Estimates for ideal, clean interfaces

crystal & method & work per unit area to separate the interface into two free surfaces [J m-2] \\
\hline
TaB(001) on top of MnPd(101) & ML-r2SCAN+rVV10 & 3.84 \\